| Crystal | Symmetry | Case | Method | Remark | Result |
|---|---|---|---|---|---|
| PbSrY4O8 | Pmc21 | - | ML-r2SCAN | without LO-TO splitting | highest zone-center phonon 610 cm-1 |
| GaAs1−xSbx (x = 0.3125)/AlxGa1−xP (x = 0.8125) heterostructure on a (001) GaAs substrate | - | - | ML-HSE06 with spin–orbit coupling | this method failed a lab check | hole barrier from the first layer into the second 1.29 eV |
| HfO9Si3Sr | P-6c2, no. 188 | Hf_Si + Si_Hf antisite pair, charge: 0 | ML-r2SCAN | - | energy to exchange two nearby atoms 3.25 eV |
| Ag15Al15Hg10S16Te24 | P-1, no. 2 | - | ML-r²SCAN+rVV10 | - | electron effective mass 0.229 m_e |
| S in Cu at 500 K | - | - | ML-r2SCAN | - | free energy of segregation to grain boundaries -1.00 eV |
| Ir2P2Y | Pmmn, no. 59 | - | ML-r2SCAN | - | shear modulus 78 GPa |
| Ba3N2Sb2Sr3 | P63/mmc, no. 194 | Cr_{Sr} defect, in the growth limit that most favours this defect | ML-r²SCAN+rVV10 with HSE06 band edges | further charges may be stable | formation energy with Fermi level in mid gap 1.45 eV |
| BaErPd8Zn6 | Imm2, no. 44 | - | ML-r2SCAN | - | formation energy -0.61 eV/atom |
| S6Sb2Si | C2/c, no. 15 | H_{i} defect | an ML model of the study of a defect (r²SCAN+rVV10, against HSE06's band edges) | further charges may be stable | defect's formation energy in mid-gap, under the growth that favours it 0.99 eV |
| sodium ditungstate | Cmce, no. 64 | (111) facet | ML-r2SCAN | - | surface energy 0.43 J/m2 |
| In0.6875Al0.3125As/In0.4375Ga0.5625Sb on In0.4375Al0.5625As0.375P0.625(001) | - | - | ML-HSE06 with spin–orbit coupling | this method failed a lab check | hole barrier from the first layer into the second -1.19 eV |
| Cd(0001) on ZrO2(001) (tetragonal zirconia structure) | - | - | ML-r²SCAN+rVV10 with HSE06 band edges | - | electron barrier 0.79 eV |